In3Ga2SiAg5Te8Se4(100) surface (P2_1/c) by ML-r²SCAN → specific surface energy 0.2 J m-2
Na2LiCaBiWO7(110) surface (P1) by ML-r²SCAN → specific surface energy 0.6 J m-2